Machine-learning estimates, not calculations

surrogate r2SCAN+rVV10 run on tetragonal BaTiO3 (110)/cubic Si (110) junction finished: work of separation = 1.9 J/m²
surrogate r2SCAN+rVV10 run on 1T-PtTe2 (0001)/cubic Li2Te (111) junction (remark: this method failed a lab check: work of separation) finished: work of separation = 0.3 J/m²
surrogate r2SCAN+rVV10 run on orthorhombic RbO (001)/cubic KMgF3 (100) junction finished: work of separation = 0.3 J/m²
surrogate r2SCAN+rVV10 run on CsCl-type HoHg (110)/cubic LaAlO3 (110) junction (remark: this method failed a lab check: work of separation) finished: work of separation = 2.1 J/m²
surrogate r2SCAN+rVV10 run on hcp Tl (0001)/orthorhombic Zr2Se (010) junction finished: work of separation = 1.7 J/m²
surrogate r2SCAN+rVV10 run on Cu (111) bonded to wurtzite-structured GaN (10−10) (remark: this method failed its lab check) finished: work of separation = 2 J/m²
surrogate r2SCAN+rVV10 run on rutile RuO2 (100)/tetragonal ZnGeAs2 (110) junction (remark: this method failed a lab check: work of separation) finished: work of separation = 1.4 J/m²
surrogate r2SCAN+rVV10 run on cubic TiN (100)/orthorhombic ThSe2 (100) junction (remark: this method failed a lab check: work of separation) finished: work of separation = 0.8 J/m²
surrogate r2SCAN+rVV10 run on fcc Co (111)/NaTl-type LiGa (111) junction finished: work of separation = 2.5 J/m²
surrogate r2SCAN+rVV10 run on orthorhombic Mo2C (101)/rock-salt LiI (110) junction (remark: this method failed a lab check: work of separation) finished: work of separation = 1 J/m²
surrogate r2SCAN+rVV10 run on α-Pa (110)/hexagonal GaN (11-20) junction (remark: this method failed a lab check: work of separation) finished: work of separation = 3.6 J/m²
surrogate r2SCAN+rVV10 run on Pnma GeSe(001) on F-43m GaSb(110) finished: work of separation = 0.4 J/m²
surrogate r2SCAN+rVV10 run on monoclinic CoGe (100)/tetragonal YB4 (001) junction finished: work of separation = 2.8 J/m²
surrogate r2SCAN+rVV10 run on orthorhombic VB (010)/orthorhombic PtSi (100) junction finished: work of separation = 4.2 J/m²
surrogate r2SCAN+rVV10 run on P-6m2 MoC(11-20) on Pm-3m LuPd(100) finished: work of separation = 3.6 J/m²
surrogate r2SCAN+rVV10 run on cubic Mo3Ga (100)/cubic Tl2PtCl6 (111) junction (remark: this method failed a lab check: work of separation) finished: work of separation = 1.8 J/m²